1. C₅H₉NO₄ (Ibam): ML-HSE06 hybrid DFT predicted band gap 5.60 eV
2. (102̄) LaNiAl₄ surface (P2₁/m): ML-r2SCAN meta-GGA workfunction 3.68 eV
3. tetragonal Ba₂HfS₄ (001) contacted by rhombohedral Y₂C (101̄4): ML-r2SCAN+rVV10 with HSE06 band edges (remark: this method failed a lab check) n-type barrier height -0.89 eV
4. (001) AlZnSiHg₃P₉ surface (Cm): ML-r2SCAN meta-GGA VBM depth below vacuum 4.96 eV